These calculated values have been blurred a little, so none is exact

When Au migration by the interstitial mechanism in In2O3 (space group Ia-3) (bixbyite, charge +1) is calculated with approximate HSE06, the hopping barrier for long-range diffusion (in all three dimensions) is 1.2 eV. When W_Nb bound to a nearest-neighbour Nb vacancy in Nb (space group Im-3m) (bcc) is calculated with approximate r2SCAN, the migration energy (in all three dimensions) is 0.96 eV. When vacancy-mediated Zn_B (V_B partner) [-4] in zinc-blende BAs is calculated with approximate r2SCAN (remark: The guest and the vacancy have formal charges of one sign, so they may repel, and be kept together only by the definition; In r2SCAN a form with the empty site further from the guest, or the host further rearranged, lies up to 0.2 eV below the lowest compact form; The r2SCAN search in 216 sites also met a path whose top is at only about 3.1 eV), the diffusion barrier (in all three dimensions) is 3.79 eV. When Sn_i carrying total charge 0 in ZrO2 (space group P21/c) (monoclinic) is calculated with approximate r2SCAN, the migration barrier (along [1 0 1]) is 2.43 eV. When S migration by the interstitial mechanism in GaAs (space group F-43m) (zinc-blende, charge 0) is calculated with approximate r2SCAN, the energy barrier for diffusion (excluding formation) (in all three dimensions) is 1.21 eV. When K on interstitial sites [+1] in SnO2 (space group P42/mnm) (rutile) is calculated with approximate r2SCAN, the kinetic barrier to long-range diffusion (along [0 0 1]) is 0.18 eV. When the interstitial Sb atom in the +5 charge state in HfZrO4 (ordered ferroelectric) is calculated with approximate HSE06 (remark: The r2SCAN search in the smaller supercell gave a path whose top lies 0.3 eV above this path's highest saddle in that same cell; In r2SCAN the search met a form with two or more host atoms on other elements' sites, 2.4 eV under the path's top), the kinetic barrier to long-range diffusion (within the (0 1 0) plane) is 2.66 eV. When diffusion of interstitial vanadium in wurtzite BeO (2+ charge state, unpaired electrons: 3) is calculated with approximate r2SCAN, the migration barrier (within the (0 0 1) plane) is 2.45 eV. We ran approximate HSE06 on the interstitial Co atom carrying total charge +1 in germanium (unpaired electrons: 2) (remark: The search reached its limit of time before it had tried every likely hop, so a lower path is likelier than usual) and found that its migration barrier (in all three dimensions) is 0.46 eV. We ran approximate r2SCAN on the +1 state of the Cu interstitial in C (diamond-cubic) (remark: The lowest form's or the saddle's largest moves, in the smaller cell and then in HSE06, add up to over 0.8 Å, so HSE06's value is less sure) and found that its energy barrier for diffusion (excluding formation) (in all three dimensions) is 0.16 eV. When Ta-site Nb with an adjacent Ta vacancy in Ta (space group Im-3m) (bcc) is calculated with approximate r2SCAN, the migration enthalpy (in all three dimensions) is 1.51 eV. We ran approximate r2SCAN on N atom at an interstitial site, q = -1 in ZnS (space group F-43m) (zinc-blende) and found that its diffusion barrier (in all three dimensions) is 1.56 eV. We ran approximate r2SCAN on Cd migration by the vacancy mechanism in CaF2 (space group Fm-3m) (fluorite-type, on Ca's site, paired with a vacancy of Ca, charge -2) and found that its activation energy for migration (in all three dimensions) is 2.04 eV. When vacancy-mediated Ge_Al (V_Al partner) in charge state -2 in AlN (wurtzite) is calculated with approximate r2SCAN, the migration barrier (within the (0 0 1) plane) is 2.33 eV. When Ta atom at an interstitial site, q = +1 in SiGe (space group F-43m) (ordered zinc-blende, unpaired electrons: 2) is calculated with approximate HSE06, the energy barrier for diffusion (excluding formation) (in all three dimensions) is 2.24 eV. We ran approximate r2SCAN on the Pd_Al–V_Al complex in Al (fcc) and found that its migration enthalpy (in all three dimensions) is 0.92 eV.